Properties predicted by machine learning for materials that may not exist:

With ML-r2SCAN+rVV10 with HSE06 band edges, we obtain for hexagonal niobium gallium carbide (10-10)/cubic ScNiBi (100) (remark: this method failed a lab check) an n-SBH of 0.32 eV.
Calculations on C2/m TaTe2(20-1) on P21/m ZrO3(001) with ML-r2SCAN+rVV10 with HSE06 band edges (remark: this method failed a lab check) yield an n-SBH of 0.96 eV.
Calculations on bcc molybdenum (100)/tetragonal Cu<sub>2</sub>HgGeS<sub>4</sub> (001) with ML-r2SCAN+rVV10 with HSE06 band edges (remark: this method failed a lab check) yield an n-SBH of 0.62 eV.
With ML-r2SCAN+rVV10 with HSE06 band edges, we obtain for C2/m Ta2Te3(20-1) on P-43m Cu3NbSe4(110) (remark: this method failed a lab check) an n-SBH of 1.65 eV.
With ML-r2SCAN+rVV10 with HSE06 band edges, we obtain for cubic yttrium dihydride (111)/trigonal germanium dioxide (10-11) (remark: this method failed a lab check) an n-SBH of 0.29 eV.
With ML-r2SCAN+rVV10 with HSE06 band edges, we obtain for cubic Sr<sub>3</sub>SnO (100)/tetragonal InGaSb<sub>2</sub> (100) [zincblende (110)] (remark: this method failed a lab check) an n-SBH of 0.00 eV.
With ML-r2SCAN+rVV10 with HSE06 band edges, we obtain for rutile ruthenium dioxide (100)/hafnium oxide (010) (Pbca), lattice match 2 (remark: this method failed a lab check) an n-SBH of 3.18 eV.
With ML-r2SCAN+rVV10 with HSE06 band edges, we obtain for rhombohedral nickel subsulfide (10-11)/tetragonal tellurium dioxide (100) (remark: this method failed a lab check) an n-SBH of 1.72 eV.
With ML-r2SCAN+rVV10 with HSE06 band edges, we obtain for C15 NdMg<sub>2</sub> (100)/tetragonal Zr<sub>3</sub>GeO<sub>8</sub> (001) (remark: this method failed a lab check; 4f levels left out) an n-SBH of 1.02 eV.
With ML-r2SCAN+rVV10 with HSE06 band edges, we obtain for hexagonal tantalum disilicide (10-10)/cubic sodium chloride (100), lattice match 2 (remark: this method failed a lab check) an n-SBH of 1.81 eV.
Calculations on I-4 Zr3Te(110) on P-3m1 La2O3(01-11) with ML-r2SCAN+rVV10 with HSE06 band edges (remark: this method failed a lab check) yield an n-SBH of 1.03 eV.
With ML-r2SCAN+rVV10 with HSE06 band edges, we obtain for hexagonal Ta<sub>2</sub>AlC (0001)/rhombohedral CaGa<sub>2</sub>As<sub>2</sub> (10-14) (remark: this method failed a lab check) an n-SBH of 0.63 eV.
Calculations on cubic iridium (111)/monoclinic tantalum pentoxide (100) with ML-r2SCAN+rVV10 with HSE06 band edges (remark: this method failed a lab check) yield an n-SBH of 1.28 eV.
With ML-r2SCAN+rVV10 with HSE06 band edges, we obtain for orthorhombic Ti<sub>9</sub>Se<sub>2</sub> (010)/cubic zinc selenide (110) (remark: this method failed a lab check) an n-SBH of 0.45 eV.
Calculations on P6/mmm YSi2(10-10) on P4mm BaTiO3(100) with ML-r2SCAN+rVV10 with HSE06 band edges (remark: this method failed a lab check) yield an n-SBH of 0.21 eV.
With ML-r2SCAN+rVV10 with HSE06 band edges, we obtain for rhombohedral diyttrium carbide (0001)/orthorhombic BaB<sub>2</sub>Se<sub>6</sub> (001) (remark: this method failed a lab check) an n-SBH of 0.86 eV.
With ML-r2SCAN+rVV10 with HSE06 band edges, we obtain for β′-TaRu (110)/tetragonal lithium hydroxide (001) (remark: this method failed a lab check) an n-SBH of 1.08 eV.
Calculations on Fm-3m Al(100) on C2/m BaBiO3(10-1) with ML-r2SCAN+rVV10 with HSE06 band edges (remark: this method failed a lab check) yield an n-SBH of -0.35 eV.
With ML-r2SCAN+rVV10 with HSE06 band edges, we obtain for hexagonal chromium aluminum carbide (0001)/orthorhombic lanthanum yttrium oxide (001) (remark: this method failed a lab check) an n-SBH of 2.32 eV.
Calculations on cubic ScPd<sub>3</sub> (110)/pyroxene-type BiGaO<sub>3</sub> (001), lattice match 3 with ML-r2SCAN+rVV10 with HSE06 band edges (remark: this method failed a lab check) yield an n-SBH of 0.59 eV.
With ML-r2SCAN+rVV10 with HSE06 band edges, we obtain for Fm-3m Cu(111) on R-3m KLaTe2(11-20), fit 2 (remark: this method failed a lab check) an n-SBH of 0.51 eV.
With ML-r2SCAN+rVV10 with HSE06 band edges, we obtain for L12 HfIr<sub>3</sub> (111)/1:2 ordered perovskite barium magnesium niobate (11-20) (remark: this method failed a lab check) an n-SBH of 0.54 eV.
Calculations on P6/mmm MgB2(0001) on Fddd RuAl2(001) with ML-r2SCAN+rVV10 with HSE06 band edges (remark: this method failed a lab check) yield an n-SBH of 0.79 eV.
With ML-r2SCAN+rVV10 with HSE06 band edges, we obtain for cubic TaIr<sub>3</sub> (110)/cubic zinc selenide (111)B, lattice match 3 (remark: this method failed a lab check) an n-SBH of 1.23 eV.